Surrogate-model predictions for known or invented materials

ML-r2SCAN with HSE06 band edges predicts that Mn on Hf's site in Ba3HfF10 (space group Cmcm) (in the growth that favours it most) (remark: further charges may be stable) has an E_form (EF at midgap) of -0.2 eV.

ML-r2SCAN gives Cs10Zn3Ni2O10 (cesium zinc nickel oxide) (space group R-3c) an ε∞ of 3.5.